Within ML-r²SCAN, Zr2Pt2In (space group P4/mbm) is found to have a transverse wave speed c_T of 2.3 km/s.